Surrogate-model predictions

Within estimated r2SCAN+rVV10, silicon carbide (110) [F-43m]/cubic cadmium telluride (110) is found to have an ideal work of separation of 0.94 J m⁻². Ce(111) on Nb2O5(100) (B-type pentoxide structure) was studied in estimated r2SCAN+rVV10 (remark: this method failed a lab check: a work of adhesion's change between two substrates), where its ideal work of separation equals 2.74 J m⁻². Within estimated r2SCAN+rVV10, P63/mmc CaIn2P2(0001) on F-43m AlAs(111)A is found to have an ideal work of separation of 1.22 J m⁻². Within estimated r2SCAN+rVV10, bcc potassium(110)/tetragonal Nb21S8(110) is found to have an ideal work of separation of 0.82 J m⁻². hexagonal yttrium diboride (10-11)/monoclinic tantalum oxynitride (100) was studied in estimated r2SCAN+rVV10 (remark: this method failed a lab check: work of separation), where its ideal work of separation equals 1.79 J m⁻². tetragonal BaCu2O2(001)/cubic potassium chloride (100) was studied in estimated r2SCAN+rVV10, where its ideal work of separation equals 0.39 J m⁻². Within estimated r2SCAN+rVV10, cubic gallium antimonide (111)A/rhombohedral Bi2Te2Se(0001) is found to have an ideal work of separation of 0.4 J m⁻². P4/mmm FeNi(101) on R-3m RbLaS2(10-14) was studied in estimated r2SCAN+rVV10 (remark: this method failed a lab check: work of separation), where its ideal work of separation equals 1.17 J m⁻². Pm-3n Mo3Ge(110) on P4/mbm KAlF4(001) was studied in estimated r2SCAN+rVV10 (remark: this method failed a lab check: work of separation), where its ideal work of separation equals 0.31 J m⁻². cubic TmAu(110)/orthorhombic ruthenium diphosphide (001) was studied in estimated r2SCAN+rVV10 (remark: this method failed a lab check: work of separation), where its ideal work of separation equals 3.09 J m⁻². Within estimated r2SCAN+rVV10, tetragonal CoPt(001)/cubic gallium arsenide (100) (remark: this method failed a lab check: work of separation) is found to have an ideal work of separation of 3.1 J m⁻². hcp osmium(0001)/rhombohedral RbTbSe2(10-11) was studied in estimated r2SCAN+rVV10 (remark: this method failed a lab check: work of separation), where its ideal work of separation equals 1.09 J m⁻². Within estimated r2SCAN+rVV10, orthorhombic Ba2PdF6(100)/defect chalcopyrite zinc aluminum telluride (100) is found to have an ideal work of separation of 0.25 J m⁻². pyrite-type palladium diantimonide (100)/layered antiperovskite Na4OI2(001) was studied in estimated r2SCAN+rVV10 (remark: this method failed a lab check: work of separation), where its ideal work of separation equals 0.29 J m⁻². Within estimated r2SCAN+rVV10, P-3m1 PtSe2(0001) on Pm-3m ZrRh3(110) is found to have an ideal work of separation of 2.02 J m⁻². P6/mmm ZrB2(10-11) on Cmcm SrSn(010) was studied in estimated r2SCAN+rVV10, where its ideal work of separation equals 1.65 J m⁻². P63/mmc Nb4AlC3(0001) on Fm-3m Ir(100) was studied in estimated r2SCAN+rVV10, where its ideal work of separation equals 6.66 J m⁻². Within estimated r2SCAN+rVV10, cubic germanium telluride (100)/orthorhombic lanthanum yttrium oxide (100) is found to have an ideal work of separation of 0.81 J m⁻². P213 CoSi(111) on Im-3m Cs(110) was studied in estimated r2SCAN+rVV10, where its ideal work of separation equals 1.32 J m⁻². P63/mcm Ti5Si3(10-10) on Pna21 MgGeN2(010) was studied in estimated r2SCAN+rVV10 (remark: this method failed a lab check: work of separation), where its ideal work of separation equals 3.07 J m⁻². Within estimated r2SCAN+rVV10, P-6m2 TaN(10-10) on P4/nmm LaCuOS(001) (remark: this method failed a lab check: work of separation) is found to have an ideal work of separation of 1.27 J m⁻². cubic gallium arsenide (111)B/orthorhombic Ag2BaSnS4(010) was studied in estimated r2SCAN+rVV10, where its ideal work of separation equals 0.62 J m⁻². Within estimated r2SCAN+rVV10, hexagonal hafnium(0001)/hexagonal SrTa4O11(10-12) (remark: this method failed a lab check: work of separation) is found to have an ideal work of separation of 2.77 J m⁻². δ-Ni2Si(001)/cuprite cuprous oxide (111) was studied in estimated r2SCAN+rVV10 (remark: this method failed a lab check: work of separation), where its ideal work of separation equals 2.31 J m⁻². Within estimated r2SCAN+rVV10, Fm-3m Rh2P(111) on R-3m Ti5Al2C3(0001) is found to have an ideal work of separation of 4.61 J m⁻². Within estimated r2SCAN+rVV10, orthorhombic YGe3(001)/trigonal nickel ditelluride (0001) is found to have an ideal work of separation of 1.02 J m⁻². Within estimated r2SCAN+rVV10, hexagonal NbAu2(10-10)/L12 NbIr3(100) is found to have an ideal work of separation of 6.12 J m⁻². Within estimated r2SCAN+rVV10, fcc nickel(100)/L12 CuAu3(110) is found to have an ideal work of separation of 3.37 J m⁻². kesterite CZTS(001)/tetragonal Sr3Ti2O7(001) was studied in estimated r2SCAN+rVV10, where its ideal work of separation equals 1.11 J m⁻². orthorhombic Hf3AlN(001)/tetragonal niobium phosphide (103) was studied in estimated r2SCAN+rVV10, where its ideal work of separation equals 3.42 J m⁻². P4/nmm TaMoN(001) on P-3m1 Ta2C(10-10) was studied in estimated r2SCAN+rVV10, where its ideal work of separation equals 3.72 J m⁻². Within estimated r2SCAN+rVV10, fcc gold(100)/orthorhombic ZrPtGe(101) is found to have an ideal work of separation of 2.61 J m⁻².